ML estimates for real and hypothetical materials (not calculations)

With ML-r2SCAN, we obtain for calcium cadmium nickel oxide (Ca6CdNiO8) in P4/mmm (T = 300 K) a thermal diffusivity of the lattice of 3.6 mm²/s.
With ML-r2SCAN+U, we obtain for gallium chromium cobalt oxide (GaCrCoO6) in Cm (T = 300 K) a thermal diffusivity of the lattice of 3.7 mm²/s.
With ML-r2SCAN, we obtain for Sn3W(NO4)6 in R3 (at 300 K) a thermal diffusivity of the lattice of 0.4 mm²/s.
Calculations on ScMg3As3 in R-3 (at 300 K) with ML-r2SCAN+rVV10 yield a thermal diffusivity of the lattice of 1.9 mm²/s.
With ML-r2SCAN, we obtain for GaLaOTe2 in C2/m (T = 300 K) a thermal diffusivity of the lattice of 1.7 mm²/s.
Calculations on AlTe6AsOsW2 in Cm (T = 300 K) with ML-r2SCAN+rVV10 yield a thermal diffusivity of the lattice of 8 mm²/s.
With ML-r2SCAN+rVV10, we obtain for RaMg4Sn3Se8 in Imma (at 300 K) a thermal diffusivity of the lattice of 0.6 mm²/s.
With ML-r2SCAN, we obtain for KCd4AsP2 in R-3m (at 300 K) a thermal diffusivity of the lattice of 0.6 mm²/s.
With ML-r2SCAN+U, we obtain for aluminum chromium tin oxide (AlCrSnO6) in P42nm (T = 300 K) a thermal diffusivity of the lattice of 3.4 mm²/s.
Calculations on sodium gallium oxide (NaGaO2) in I41/amd (T = 300 K) with ML-r2SCAN yield a thermal diffusivity of the lattice of 2.0 mm²/s.
With ML-r2SCAN+rVV10, we obtain for magnesium cadmium telluride (Mg2CdTe3) in Cc (T = 300 K) a thermal diffusivity of the lattice of 4 mm²/s.
Calculations on zinc manganese chromium oxide (ZnMnCr4O8) in P21/m (T = 300 K) with ML-r2SCAN yield a thermal diffusivity of the lattice of 8 mm²/s.